These calculated values have been blurred a little, so none is exact

Q: What does approximate HSE06 give for yttrium replacing hafnium neighboring scandium replacing hafnium in monoclinic HfO₂?
A: The (0/2-) CTL above the VBM is 1.39 eV.